# Estimates from a network trained on simulations for real and hypothetical materials

compound, theory, remark, valence band lineup (film measured from the substrate) [eV]
ScAuSn(110) grown on rhombohedral Bi2S3(0001), ML-r2SCAN+rVV10 with HSE06 band edges, -, 1.34
ScVO4(101) grown on PtP2(110), ML-r2SCAN+rVV10 with HSE06 band edges, -, -2.73
SiO2(101) [P4_12_12] grown on Cu2GeSe3(010), ML-r2SCAN+rVV10 with HSE06 band edges, -, -3.83
CuRhO2(10-14) grown on Cs2ZrCl6(110), ML-r2SCAN+rVV10 with HSE06 band edges, -, 2.45
"GdAlO3(110) grown on tetragonal BaTiO3(110), lattice match 2", ML-r2SCAN+rVV10 with HSE06 band edges, 4f levels left out, -0.25
Fm-3m Ba2MgWO6(110) on Pbam Ca2SnO4(111), ML-r2SCAN+rVV10 with HSE06 band edges, -, -0.16
NdAlO3(11-20) grown on ZnSiAs2(110), ML-r2SCAN+rVV10 with HSE06 band edges, 4f levels left out, -3.96
AlN(10-10) grown on BaSiN2(010), ML-r2SCAN+rVV10 with HSE06 band edges, -, -2.42
CaCl2(100) grown on ZnO(0001)A, ML-r2SCAN+rVV10 with HSE06 band edges, -, -0.34
P63/mmc MoSe2(0001) on P42/nmc HfO2(001), ML-r2SCAN+rVV10 with HSE06 band edges, -, 3.57
Fd-3m ZnGa2O4(100) on C2/c BiVO4(010), ML-r2SCAN+rVV10 with HSE06 band edges, -, -1.15
LiH(100) grown on Sn2S3(001), ML-r2SCAN+rVV10 with HSE06 band edges, -, 0.16
Ge(110) grown on TbN(100), ML-r2SCAN+rVV10 with HSE06 band edges, 4f levels left out, 0.80
Hg3S2Cl2(100) grown on AlGa3N4(010) [wurtzite (11-20)], ML-r2SCAN+rVV10 with HSE06 band edges, -, -0.67
tetragonal HfO2(001) grown on Ag2SO4(011), ML-r2SCAN+rVV10 with HSE06 band edges, -, -0.99
Bi2Te3(0001) grown on rhombohedral MoS2(0001), ML-r2SCAN+rVV10 with HSE06 band edges, -, 0.24